Machine-learning estimates, not calculations

formula & symmetry & case & method & result \\
\hline
monoclinic HfO2 & - & Hf at a site normally held by O as a nearest neighbour of Ba at a site normally held by Hf & ML-predicted HSE06 & association energy for Ba_Hf(-2) + Hf_O(+4) → Ba_Hf–Hf_O(+2) 3.49 eV \\
4H-SiC & P63mc & phosphorus replacing a carbon atom paired with the carbon vacancy & ML-predicted HSE06 & defect-pair binding energy for P_C(+1) + v_C(-1) → P_C–v_C(0) 1.39 eV \\